These calculated values have been blurred a little, so none is exact

An In–In defect pair (In_Hf–In_Hf) in baddeleyite-type hafnium(IV) oxide was studied in approximate HSE06 hybrid DFT, where its transition level above valence band (0/-2) equals 1.68 eV.
Within approximate HSE06 hybrid DFT, a Ca–F defect pair (Ca_Zr–F_O) in baddeleyite (zirconium(IV) oxide) (remark: the host may rearrange around Ca_Zr–F_O(+1)) is found to have a transition level above valence band (+1/-1) of 1.33 eV.
Within approximate HSE06 hybrid DFT, a Zr–N defect pair (Zr_Al–N_i) in wurtzite aluminium nitride is found to have a transition level above valence band (+1/0) of 1.59 eV.
Within approximate HSE06 hybrid DFT, a Hf–N defect pair (Hf_La–N_O) in hexagonal lanthanum sesquioxide is found to have a transition level above valence band (+3/0) of 1.81 eV.
A vacancy of C next to interstitial H in 3C-SiC (F-43m) was studied in approximate HSE06 hybrid DFT, where its transition level above valence band (+1/0) equals 1.97 eV.
An As–Mg defect pair (As_N–Mg_Ga) in wurtzite gallium mononitride was studied in approximate HSE06 hybrid DFT (remark: As_N–Mg_Ga(+3) has rearranged away from the named sites; As_N–Mg_Ga can rearrange into a lower defect), where its transition level above valence band (+3/0) equals 0.05 eV.
Hf on Ge's site next to a vacancy of Ge in α-quartz GeO2 (P3121) was studied in approximate HSE06 hybrid DFT (remark: the host may rearrange around Hf_Ge–v_Ge(+2); the host may rearrange around Hf_Ge–v_Ge(+1); a lower state of Hf_Ge–v_Ge(+2) may be missing), where its transition level above valence band (+2/+1) equals 0.88 eV.
The Ga–vacancy pair (Ga_Ge–V_Ge) in diamond-cubic germanium (Fd-3m, cubic) was studied in approximate HSE06 hybrid DFT, where its transition level above valence band (-2/-3) equals 0.73 eV.
A Be–C defect pair (Be_B–C_As) in zincblende boron monoarsenide was studied in approximate HSE06 hybrid DFT, where its transition level above valence band (-1/-2) equals 0.79 eV.
Within approximate HSE06 hybrid DFT, a C–N defect pair (C_Al–N_O) in alpha-aluminum(III) oxide (R-3c, rhombohedral) (remark: C_Al–N_O(-4) has rearranged away from the named sites; C_Al–N_O(-4) may not be converged; C_Al–N_O(-6) can rearrange into a lower defect; C_Al–N_O(-6) has rearranged away from the named sites; some electrons of C_Al–N_O(-6) may be the host's own; C_Al–N_O(-6) may not be converged; the host may rearrange around C_Al–N_O(-6); the host may rearrange around C_Al–N_O(-4)) is found to have a transition level above valence band (-4/-6) of 8.44 eV.
Within approximate HSE06 hybrid DFT, a C–H defect pair (C_O–H_i) in bixbyite diindium trioxide (Ia-3, cubic) (remark: the host may rearrange around C_O–H_i(+3)) is found to have a transition level above valence band (+3/+1) of 1.82 eV.
N on O's site next to a vacancy of O in rhombohedral LaAlO3 (R-3c) was studied in approximate HSE06 hybrid DFT, where its transition level above valence band (+1/0) equals 3.22 eV.